Compound	Space group	System	Method	Remark	Result
BaTe2 (100) contacted by TaO2 (100)	-	-	ML-r²SCAN+rVV10 with HSE06 band edges	this method failed a lab check	Φ_Bn 0.70 eV
Li3NbO4 (100) on top of BaO2 (001)	-	-	ML-r²SCAN+rVV10	this method failed a lab check	work of separation 0.59 J/m^2
ZnO	P63mc, no. 186	point defect Co_Zn	ML-hybrid DFT (HSE06)	further charges may be stable	(+/0) level relative to the valence band maximum 0.94 eV
NaCsAgSbS4	Cm	(010) surface	ML-r²SCAN+rVV10	-	ionization energy 5.09 eV
Mg15CrIn3Ga21Ge2(10-10)	P63/mmc, no. 194	-	ML-DFT (r2SCAN)	-	E_vac − E_F 3.90 eV
Pd on top of O-terminated diamond (001)	-	-	ML-DFT (r2SCAN)	-	interface energy per unit area 0.22 J/m^2
amorphous Si44Ge24Se15Te17	-	-	ML-DFT (r2SCAN)	a learned potential made the glass	low-frequency dielectric constant 15.3
Zn0.875Mg0.125S0.25Te0.75/InxGa1−xP (x = 0.9375) heterostructure on a (001) Cd0.8125Mg0.1875Te substrate	-	-	ML-HSE06 with spin–orbit coupling	this method failed a lab check	E_v(Zn0.875Mg0.125S0.25Te0.75) - E_v(In0.9375Ga0.0625P) -0.04 eV
V3Rh on amorphous HfO2	-	-	ML-DFT (r2SCAN)	a learned potential made the glass	work of adhesion W_ad for rigid separation 3.10 J/m^2
Ba2AuBi3	C222, no. 21	-	ML-r²SCAN+rVV10	-	bulk modulus B 38.2 GPa
a-Al2O3 covered by crystalline Nb3ReN4	-	-	ML-DFT (r2SCAN)	a learned potential made the glass; this method failed a lab check	EWF 4.60 eV
SiTiOx glass (Si:Ti = 70:30)	-	-	an ML model of a learned potential	-	dens. 2.53 g cm⁻³
ZrSiS (001) on top of Li2Te (110)	-	-	ML-r²SCAN+rVV10	this method failed a lab check	work of separation 0.29 J/m^2
Rh	Fm-3m	dilute Au solute	ML-DFT (r2SCAN)	-	solution enthalpy referenced to the pure solute element 0.79 eV
Hf5Si3 on Si(110), with segregated Zr	-	-	ML-r²SCAN with HSE06 band edges	this method failed a lab check	Φ_Bn 0.34 eV
PdZn3(10-10)	P63/mmc, no. 194	-	an ML model of the study of adsorption in HSE06 (starting from r²SCAN's structures)	-	hybrid-DFT (HSE06) adsorption energy for *H 0.02 eV